# Values estimated by a neural network for possibly hypothetical materials (not first-principles results)

We ran ML-HSE06+SOC on the In0.625Ga0.375As0.1875P0.8125/In0.0625Al0.9375As heterojunction grown on InP(001) (remark: this method failed a lab check) and found that its ΔE_c (second layer relative to the first layer) is 0.36 eV. When the In0.1875Al0.125Ga0.6875As0.125P0.875/In0.5625Al0.4375P heterojunction grown on GaAs(110) is calculated with ML-HSE06+SOC (remark: this method failed a lab check), the ΔE_c (second layer relative to the first layer) is -0.12 eV.